# Machine-learning estimates for real and hypothetical materials

formula & theory & remark & static dielectric constant \\
\hline
P–Ga–Zn–O glass (18.2 at.% P, 10.5 at.% Ga, 5.1 at.% Zn and 66.3 at.% O) & ML-r2SCAN & a learned potential made the glass & 6.31 \\
Sn–In–Si–Zn–O glass (17.7 at.% Sn, 12.7 at.% In, 3.6 at.% Si, 2.2 at.% Zn and 63.8 at.% O) & ML-r2SCAN & a learned potential made the glass & 14.2 \\